Machine-learning estimates for real and hypothetical materials (not first-principles results).

We ran ML-r2SCAN with HSE06 band edges on ScB12 on O-terminated diamond(001) (remark: this method failed a lab check) and found that its Schottky barrier to the conduction band is 3.31 eV.
We ran an ML model of a dielectric-dependent hybrid + spin-orbit coupling on the NaNbO3/LaGaO3 heterojunction (substrate: SrTiO3(001)) (remark: this method failed a lab check) and found that its ΔEv (NaNbO3 relative to LaGaO3) is -0.02 eV.
We ran ML-r²SCAN on ScGeSeF5 [Imma] and found that its modulus of rigidity is 29.2 GPa.
We ran ML-HSE06 + spin-orbit coupling on the InSb/In0.0625Al0.0625Ga0.875Sb heterojunction (substrate: GaSb(001)) (remark: this method failed a lab check) and found that its ΔEc (In0.0625Al0.0625Ga0.875Sb relative to InSb) is 0.15 eV.
When PaFe2Al (210) [Fm-3m] is calculated with ML-r²SCAN, the surface energy is 1.25 J m-2.
We ran ML-HSE06+D3 on MgAl4S7 [P-3m1] and found that its formation energy from the elements is -1.23 eV per atom.
We ran an ML model of a dielectric-dependent hybrid + spin-orbit coupling on the AgNbO3/AgTa0.75Nb0.25O3 heterojunction (substrate: LSAT(001)) (remark: this method failed a lab check) and found that its ΔEc (AgTa0.75Nb0.25O3 relative to AgNbO3) is 0.49 eV.
When a-PbSrAs (atomic ratio Pb:Sr:As = 30:25:45) is calculated with ML-r²SCAN (remark: a learned potential made the glass), the static dielectric constant is 22.2.